Surrogate-model predictions

tetragonal germanium oxide, Li-for-Ge substitution next to a Si-for-Ge substitution by ML-predicted HSE06 -> binding energy of the complex (Fermi level at the conduction band minimum, isolated defects minus complex) 0.15 eV